Predictions of a model fitted to DFT for known or invented materials (not first-principles results)

[ML-r²SCAN+rVV10] Ra2NiH6 in Fm-3m: predicted VBM–CBM gap = 1.5 eV
[ML-r2SCAN meta-GGA] VW4Si10 in I4/mmm: predicted VBM–CBM gap = 0.0 eV
[ML-r²SCAN+rVV10 with HSE06 band edges] Pd(100) contact to single-layer GeSe (remark: this method failed a lab check): Schottky barrier Φn = 0.8 eV
[ML-r²SCAN with HSE06 band edges] AlAsSe3 in C2/m, As_Al center (remark: further charges may be stable): (0/-) acceptor level above the valence band = 1.3 eV
[ML-HSE06 hybrid DFT] Li2ScBW4O16 in P2_1/c: predicted VBM–CBM gap = 4.8 eV
[ML-HSE06, on the structure from r²SCAN] CoBiO3 in P4mm: ion-clamped dielectric constant = 6.2
[ML-r2SCAN meta-GGA] MnCuIr3Pt3 in P2_1/c: rigidity modulus = 118 GPa
[ML-r²SCAN+rVV10 with HSE06 band edges] BaTe2(112) deposited on InGaSb2(112) [zincblende (110)]: valence band offset (BaTe2 relative to InGaSb2) = -0.4 eV